Approximate values: calculated results with some random noise added.

For a missing O atom next to Hf incorporated on the Al sublattice (VO–HfAl) in θ-Al2O3 (remark: at or just beyond a band edge in HSE06), the approximate HSE06 (-/3-) defect level below the bottom of the conduction band is about -0.1 eV.
Using approximate PBE0, we find that the acceptor ionization energy (0/-) for Ga on Si's site next to S on O's site in alpha-quartz SiO2 (P3221) is 3.5 eV.
Using approximate HSE06, we find that the impurity segregation energy (interface minus bulk Si0.75Ge0.25) for interstitial Li at the Si/Si0.75Ge0.25(001) interface (1.66×10¹⁴ per cm²) (remark: the alloy is an ordered stand-in) is 0.03 eV.
The value we adopt for the approximate r2SCAN lowest energy found at a separation of 4.64 Å relative to the nearest-neighbor pair (charge state -4) of a missing La atom next to N incorporated on the O sublattice (VLa–NO) in rhombohedral perovskite LaAlO3 is -0.21 eV.
The short answer is that the approximate r²SCAN+rVV10 with HSE06 band edges conduction band discontinuity ΔE_c (positive if higher in GaAs) for the GaAs (110)/ZnGa2O4 (110) heterointerface is 0.26 eV.
Turning to InAs/Al0.375Ga0.625Sb on InAs(001), the approximate HSE06 + SOC conduction band discontinuity ΔE_c (positive if higher in Al0.375Ga0.625Sb) amounts to 1.4 eV.
If you need the band offset shift (Al0.25Ga0.75As − GaAs) for substitutional Sc on the Al or Ga site at the Al0.25Ga0.75As/GaAs(001) heterointerface (0.78×10¹⁴ per cm²), approximate r2SCAN gives 0.0 eV.
Note on the H interstitial next to La incorporated on the Zr sublattice (H_i–La_Zr) in ordered Hf0.5Zr0.5O2 (Pc, an ordered alloy): metastable (-/2-) defect level above the top of the valence band with approximate HSE06 is about 2.38 eV.
The short answer is that the approximate HSE06 binding energy of the complex for (N_O–N_O)•• formed from N_O× + N_O•• (positive if bound) for N incorporated on the O sublattice next to N incorporated on the O sublattice (NO–NO) in rhombohedral LaAlO3 (remark: the host may rearrange around N_O(+2)) is about 3.2 eV.
If you need the 3D migration energy E_m (upper bound) for diffusion of interstitial Al in rutile SnO2 (P42/mnm, q=+3), approximate r2SCAN gives 2.9 eV.
Using approximate HSE06, we find that the acceptor ionization energy (0/-) for Mg incorporated on the Al sublattice next to C incorporated on the N sublattice (MgAl–CN) in AlN is 1.45 eV.
This section concerns La migration by the vacancy mechanism in YOF (R-3m, rhombohedral, on Y's site, paired with a vacancy of Y, charge -3), whose energy of the highest-lying transition state in which the impurity atom moves in approximate r2SCAN is about 3.08 eV.
